Estimates for ideal, clean interfaces

1. face-centered cubic Al (100) grown on tetragonal ZrH$_{2}$ (101): estimated r²SCAN+rVV10 W$_{sep}$ 2.1 J/m²
2. Sc (0001)/anatase-type TiO$_{2}$ (101) interface: estimated r²SCAN+rVV10 (remark: this method failed a lab check: a work of adhesion's change between two substrates) W$_{sep}$ 2.9 J/m²
3. P4/mmm PdHg(101) on P63/mmc BaAgP(10-10): estimated r²SCAN+rVV10 (remark: this method failed a lab check: work of separation) W$_{sep}$ 1 J/m²
4. trigonal MgO$_{2}$H$_{2}$ (0001) grown on ε-GaSe (0001): estimated r²SCAN+rVV10 W$_{sep}$ 0.2 J/m²
5. Mg (0001)/NaTaO$_{3}$ (010) interface: estimated r²SCAN+rVV10 (remark: this method failed a lab check: a work of adhesion's change between two substrates) W$_{sep}$ 0.6 J/m²
6. R-3m Bi4Se3(0001) on Pm-3n V3Ge(111): estimated r²SCAN+rVV10 W$_{sep}$ 2.9 J/m²
7. tetragonal Tb$_{2}$O$_{2}$Te (103) grown on rhombohedral Bi$_{2}$Te$_{2}$Se (0001): estimated r²SCAN+rVV10 W$_{sep}$ 0.4 J/m²
8. C2/m Pt3Si(110) on P63/m Ti3Se4(10-10): estimated r²SCAN+rVV10 W$_{sep}$ 2 J/m²
9. cubic SrF$_{2}$ (111) grown on cubic BaTe (100): estimated r²SCAN+rVV10 W$_{sep}$ 0.4 J/m²
10. tetragonal TiAl (101) grown on cubic YPt$_{3}$ (100): estimated r²SCAN+rVV10 W$_{sep}$ 4.9 J/m²
11. hexagonal MoSe$_{2}$ (0001) grown on rhombohedral KYS$_{2}$ (10$\bar{1}$4): estimated r²SCAN+rVV10 W$_{sep}$ 0.3 J/m²
12. cubic Fe (100) grown on cubic LuNiSb (100): estimated r²SCAN+rVV10 (remark: this method failed a lab check: work of separation) W$_{sep}$ 2.7 J/m²
13. CsCl-type HoRh (110) grown on tetragonal CdGeAs$_{2}$ (110): estimated r²SCAN+rVV10 (remark: this method failed a lab check: work of separation) W$_{sep}$ 2.2 J/m²
14. Fm-3m TiC(100) on Fd-3m Fe3O4(100): estimated r²SCAN+rVV10 W$_{sep}$ 3.6 J/m²
15. hexagonal Ti$_{2}$AlC (0001) grown on orthorhombic Cu$_{2}$SnTe$_{3}$ (101): estimated r²SCAN+rVV10 W$_{sep}$ 2.9 J/m²
16. matlockite-type BaHBr (001) grown on orthorhombic Sr$_{3}$GeO (010): estimated r²SCAN+rVV10 W$_{sep}$ 0.4 J/m²
17. R32 Ni3Se2(10-11) on F-43m NiMnSb(100): estimated r²SCAN+rVV10 W$_{sep}$ 2.3 J/m²
18. orthorhombic InGaN$_{2}$ (100) [wurtzite (11-20)] grown on trigonal CaZn$_{2}$As$_{2}$ (10$\bar{1}$1): estimated r²SCAN+rVV10 W$_{sep}$ 1.5 J/m²
19. orthorhombic NiGe (101) grown on cubic ScPt (110): estimated r²SCAN+rVV10 W$_{sep}$ 2.7 J/m²
20. hexagonal VP (10$\bar{1}$0) grown on hexagonal TaB$_{2}$ (0001): estimated r²SCAN+rVV10 W$_{sep}$ 3.9 J/m²
21. MgCu2-type HfMo$_{2}$ (110) grown on hexagonal Ti (0001): estimated r²SCAN+rVV10 W$_{sep}$ 4.7 J/m²
22. cubic ZrIr$_{3}$ (100) grown on kesterite-type Cu$_{2}$ZnSnS$_{4}$ (100): estimated r²SCAN+rVV10 (remark: this method failed a lab check: work of separation) W$_{sep}$ 3 J/m²
23. R-3m Ba2PCl(10-14) on P2/c GdTaO4(010): estimated r²SCAN+rVV10 W$_{sep}$ 0.6 J/m²
24. cubic PdCu$_{3}$ (110) grown on pyrochlore Gd$_{2}$Sn$_{2}$O$_{7}$ (110): estimated r²SCAN+rVV10 (remark: this method failed a lab check: work of separation) W$_{sep}$ 1.4 J/m²
25. Sc (0001)/B-terminated Ta$_{2}$B (001) interface: estimated r²SCAN+rVV10 (remark: this method has passed no lab check, and failed one on pairs that react) W$_{sep}$ 3.9 J/m²
26. monoclinic Co$_{2}$Al$_{9}$ (101) grown on hexagonal Ru (0001): estimated r²SCAN+rVV10 W$_{sep}$ 4.2 J/m²
27. Ir (001)/IrO$_{2}$ (100) interface: estimated r²SCAN+rVV10 (remark: this method has passed no lab check, and failed one on pairs that react) W$_{sep}$ 3.5 J/m²
28. hexagonal Ti (0001) grown on tetragonal MnIr (112): estimated r²SCAN+rVV10 W$_{sep}$ 5.1 J/m²
29. tetragonal WSi$_{2}$ (101) grown on orthorhombic IrSi (011): estimated r²SCAN+rVV10 W$_{sep}$ 3 J/m²
30. tetragonal ZrAl$_{3}$ (001) grown on body-centered cubic Ta (111): estimated r²SCAN+rVV10 W$_{sep}$ 3.7 J/m²
31. hexagonal Hf (0001) grown on cubic ZrRu (110): estimated r²SCAN+rVV10 W$_{sep}$ 4 J/m²
32. P4/mmm MnPd(101) on P42/mnm TiO2(100): estimated r²SCAN+rVV10 (remark: this method failed a lab check: work of separation) W$_{sep}$ 1.2 J/m²